These calculated values have been blurred a little, so none is exact

rock-salt MgO, complex of a H atom at an interstitial site and a H interstitial / approximate HSE06 / complex binding energy for total charge -2: 0.07 eV
α-Al2O3, C_Al-Mg_Al complex / approximate HSE06 / binding energy of the 0 complex: 0.9 eV
α-quartz SiO2, Zr at a site normally held by Si in the first coordination shell of a single Cu interstitial / approximate HSE06 (remark: the host may rearrange around Zr_Si–Cu_i(-1)) / E(+1/-1) − E_VBM: 5.25 eV
HfZrO4 (Pc), single La atom replacing Hf next to Y substituting for Zr, an ordered alloy / approximate HSE06 (remark: the host may rearrange around La_Hf–Y_Zr(+2); the host may rearrange around La_Hf–Y_Zr(+1)) / ε(+2/+1) referenced to the valence band edge: 0.79 eV
wurtzite GaN, Mn on the Ga sublattice with a single Sc atom replacing Ga as its nearest neighbour / approximate HSE06 / binding energy of the complex formed via Mn_Ga(+2) + Sc_Ga(0) → Mn_Ga–Sc_Ga(+2): 0.48 eV
4H-SiC, substitutional As on the Si sublattice next to a missing C atom / approximate HSE06 / energy gain upon As_Si(+1) + v_C(-2) → As_Si–v_C(-1): 2.71 eV
HfSiO4 (I41/amd), arsenic migration by the interstitial mechanism, zircon-type, charge -1 / approximate HSE06 / migration barrier (along [0 0 1]): 1.19 eV
monoclinic ZrO2, single N atom replacing O as a nearest neighbour of Y at a site normally held by Zr / approximate HSE06 (remark: N_O–Y_Zr(+6) has rearranged away from the named sites; the host may rearrange around N_O–Y_Zr(+6); N_O–Y_Zr(+6) may not be converged) / CBM-referenced depth of ε(+6/+4): 4.95 eV